Output of a DFT surrogate (not calculations)

ML-HSE06 gives the (0001) surface of CsGdS2 (R-3m) (from the bulk band edges) an ionization energy of 2.2 eV.

ML-HSE06 gives monoclinic Li2CaSnS4(20-1) surface (P2_1, monoclinic) (from the bulk band edges) an ionization energy of 6.2 eV.